Estimated by a model fitted to DFT

1. hexagonal La2O3 in P-3m1, Ba on the La sublattice in the first coordination shell of one Ga atom in place of a host La atom: ML-HSE06 Fermi-level-dependent binding energy at the conduction band's bottom 0.01 eV